formula, symmetry, functional, highest longitudinal-optic (LO) polar mode frequency [cm^-1]
Ba3CaTe4, Cmmm, ML-r2SCAN and r2SCAN+rVV10, 172
LaAlF6, "R-3m, rhombohedral", ML-r²SCAN, 693
RbInPtF8, "Pmma, orthorhombic", ML-r²SCAN, 652
Zn2AsI, "P2/c, monoclinic", ML-r2SCAN+rVV10 and r2SCAN, 290
silver vanadium oxide, "C2/m, monoclinic", ML-r²SCAN, 1037
TlBrCl4, "C2/c, monoclinic", ML-r2SCAN and r2SCAN+rVV10, 330
YNiBi, "F-43m, cubic", ML-r²SCAN, 187
indium(I) tetrafluoroborate, "Pmn21, orthorhombic", ML-r2SCAN and HSE06, 1177
Sr2Cd3Te2Se3, "Fd-3m, cubic", ML-r2SCAN+rVV10 and r2SCAN, 201
RhHf7(P2O7)8, "P1, triclinic", ML-r²SCAN, 1339
Ra14Ca7Al15GeP29, "C2/m, monoclinic", ML-r2SCAN and r2SCAN+rVV10, 464
Cu5CoF12, "C2/m, monoclinic", ML-PBEsol+U, 582
Ra5W2O10, "Cc, monoclinic", ML-r2SCAN+U and PBEsol+U, 773
ZnRh2O4, P-4m2, ML-r2SCAN+U and HSE06, 661
Sr2In9B3Pd2O24, "P-1, triclinic", ML-r²SCAN, 1165
Ba2Sr3CdTe6, "C2/m, monoclinic", ML-r2SCAN+rVV10 and r2SCAN, 159
Mg2ScSbO6, R3, ML-r²SCAN, 754
TmAgP2Te6, "P21, monoclinic", ML-r2SCAN+rVV10 and r2SCAN, 395
Ba2ScInS5, Cmc21, ML-r2SCAN and r2SCAN+rVV10, 380
MnNbTe, F-43m, ML-r2SCAN and r2SCAN+rVV10, 332
Ba2CrWO6, I4/mmm, ML-r2SCAN+U and HSE06, 784
Cs4GaAs2O5F7, P-1, ML-r²SCAN, 915
Sr3MgCoS6, "C2/c, monoclinic", ML-r2SCAN+U and HSE06, 364
SrAu2O4, "I41/a, tetragonal", ML-r²SCAN, 650